{"compound": "a-LaAsTe (atomic ratio La:As:Te = 6:7:87)", "method": "ML-r²SCAN+rVV10", "remark": "a learned potential made the glass", "formation energy relative to the pure elements [eV atom⁻¹]": 0.0}